All results below come from a machine-learned surrogate that estimates what the named method would give; none is a calculation or measurement. Some random noise has been added.

As for the Fe(110)/Al-ended γ-LiAlO2-type LiAlO2(101) interface with 1/2 ML of Cl (remark: not checked against measurements), the work of separation after relaxation with surrogate r2SCAN comes out at 0.0 J/m².
Surrogate HSE06 puts the defect-pair binding energy (all species neutral, positive for attraction) for the first-neighbour pair formed by a single P atom replacing Ge and Pt occupying one Ge site in germanium at 1.3 eV.
For the 1NN complex of the C_As substitutional defect with O at a site normally held by As in zinc-blende AlAs, surrogate HSE06 gives the pairing energy (isolated neutral defects minus neutral pair, positive if bound) as 1.9 eV.
Checked the surrogate HSE06 binding energy (neutral pair relative to its separate neutral parts, positive if bound) for the 1NN complex of Cd on the Ge sublattice with Pd on the Ge sublattice in SiGe and got about 0.8 eV.
As for the W interstitial and substitutional Sc on the Ga site side by side in In0.5Ga0.5As, with In and Ga in alternate (001) planes (the real alloy is mostly random), the pair dissociation energy (energy needed to split the neutral pair into isolated neutral defects) with surrogate HSE06 comes out at about 0.9 eV.
Note that the surrogate HSE06 defect binding energy (pair and separate parts all uncharged, positive means bound) for zinc-blende AlAs with one Cl atom in an interstitial position sitting right next to Pd occupying one Al site is about 1.1 eV.
